# Machine-learning estimates for real and hypothetical materials (not simulated directly)

formula; symmetry; theory; K0 [GPa]
Y2W3N6; No. 8; ML-r²SCAN; 233
gamma′-WCo3; -; ML-r²SCAN; 286
MgP; No. 189; ML-r²SCAN; 67
V4PbSn3; No. 194; ML-r²SCAN; 84